Estimates from a network trained on simulations for possibly hypothetical materials

With ML-r2SCAN+rVV10 shifted to the HSE06 gap, we obtain for AlTeF (Pbca, #61) a Δn(λ → ∞) of 0.261. With ML-r2SCAN shifted to the HSE06 gap, we obtain for RbInTe₂O₈ (R-3, #148) a Δn(λ → ∞) of 0.033. Calculations on K₂RbNa₃H₆ (C2/m, #12) with ML-r2SCAN+rVV10 shifted to the HSE06 gap yield a Δn(λ → ∞) of 0.0040. With ML-r2SCAN shifted to the HSE06 gap, we obtain for HfNa₂TeS₂ (C2/m, #12) a Δn(λ → ∞) of 0.30. With ML-r2SCAN+rVV10 shifted to the HSE06 gap, we obtain for Ge5H2P6 (Pbam) a Δn(λ → ∞) of 0.129. With ML-r2SCAN+rVV10 shifted to the HSE06 gap, we obtain for CaGe2S5 (P-1) a Δn(λ → ∞) of 0.106. With ML-r2SCAN shifted to the HSE06 gap, we obtain for MnAs₃P₆O₂₄ (P-1, #2) a Δn(λ → ∞) of 0.063. Calculations on Bi₃Ag₂La₂Cs₃S₁₀ (C2/m, #12) with ML-r2SCAN+rVV10 shifted to the HSE06 gap yield a Δn(λ → ∞) of 0.146. Calculations on Cs₅OBr₂Cl (Immm, #71) with ML-r2SCAN+rVV10 shifted to the HSE06 gap yield a Δn(λ → ∞) of 0.0173. Calculations on microcline (AlKSi₃O₈) with ML-r2SCAN shifted to the HSE06 gap yield a Δn(λ → ∞) of 0.0053. Calculations on TlLi₂AsCl₆ (R-3, #148) with ML-r2SCAN+rVV10 shifted to the HSE06 gap yield a Δn(λ → ∞) of 0.0166. With ML-r2SCAN+rVV10 shifted to the HSE06 gap, we obtain for RuBiSnAl₂Br₁₄ (Cm, #8) a Δn(λ → ∞) of 0.116. Calculations on Cs₂SrC₂O₆ (R-3m, #166) with ML-r2SCAN shifted to the HSE06 gap yield a Δn(λ → ∞) of 0.123. With ML-r2SCAN+U shifted to the HSE06 gap, we obtain for CsLi₂O₁₁Nb₂ (P2₁/c, #14) a Δn(λ → ∞) of 0.081. Calculations on MgZrTe3Pd3S6 (Pnma) with ML-r2SCAN+rVV10 shifted to the HSE06 gap yield a Δn(λ → ∞) of 0.47. With ML-r2SCAN shifted to the HSE06 gap, we obtain for ordered Sr₀.₅Ba₀.₅F₂ (P4/mmm, #123) a Δn(λ → ∞) of 0.0013. With ML-r2SCAN+U+rVV10 shifted to the HSE06 gap, we obtain for Rb₂Te₂Br₇ (P1, #1) a Δn(λ → ∞) of 0.60. With ML-r2SCAN shifted to the HSE06 gap, we obtain for MgHfSO6 (P42nm) a Δn(λ → ∞) of 0.051. Calculations on YCaF₆ (P-1, #2) with ML-r2SCAN shifted to the HSE06 gap yield a Δn(λ → ∞) of 0.50. With ML-r2SCAN+rVV10 shifted to the HSE06 gap, we obtain for K3Y3HfS8 (R-3m) a Δn(λ → ∞) of 0.148. With ML-r2SCAN+rVV10 shifted to the HSE06 gap, we obtain for Al5Sb4P (Pna21) a Δn(λ → ∞) of 0.0225. Calculations on Ga2F2Cl (C2/m) with ML-r2SCAN+rVV10 shifted to the HSE06 gap yield a Δn(λ → ∞) of 0.255. Calculations on Ca₂TiO₉As₂ (Cc, #9) with ML-r2SCAN shifted to the HSE06 gap yield a Δn(λ → ∞) of 0.083. With ML-r2SCAN shifted to the HSE06 gap, we obtain for ordered Rb₂Mg₀.₅Cd₀.₅Ge (C2/m, #12) a Δn(λ → ∞) of 0.75. Calculations on GeFe2Br8 (Cm) with ML-r2SCAN+U+rVV10 shifted to the HSE06 gap yield a Δn(λ → ∞) of 0.174. With ML-r2SCAN shifted to the HSE06 gap, we obtain for BeYLiF₆ (P2₁/m, #11) a Δn(λ → ∞) of 0.0132. With ML-r2SCAN+rVV10 shifted to the HSE06 gap, we obtain for LaCs₃Se₃ (C2/m, #12) a Δn(λ → ∞) of 0.069. With ML-r2SCAN+rVV10 shifted to the HSE06 gap, we obtain for La3Pa5Cl26 (Cmme) a Δn(λ → ∞) of 0.221. With ML-r2SCAN+rVV10 shifted to the HSE06 gap, we obtain for Ga₃As₂PO₁₂ (P1, #1) a Δn(λ → ∞) of 0.031. With ML-r2SCAN+rVV10 shifted to the HSE06 gap, we obtain for Li₂BaTeSe (P3m1, #156) a Δn(λ → ∞) of 0.0211. Calculations on Ba2LaInSe5 (Cmc21) with ML-r2SCAN+rVV10 shifted to the HSE06 gap yield a Δn(λ → ∞) of 0.066. Calculations on PuAgKO₃ (P2₁/m, #11) with ML-r2SCAN shifted to the HSE06 gap yield a Δn(λ → ∞) of 0.250.